Output of a DFT surrogate for possibly hypothetical materials

Crystal	Symmetry	Theory	Energy of formation [eV/atom]
tetragonal YPbS2	P4/mbm, No. 127	ML-r²SCAN+rVV10	-1.55
monoclinic V48Zn3Ga3P9Pt	Pm, No. 6	ML-r2SCAN	-0.47
triclinic Mg3Ti4Al4FeAu2	P-1, No. 2	ML-r2SCAN	-0.35
rhombohedral NaLi2Y2Be	R-3, No. 148	ML-r2SCAN	0.10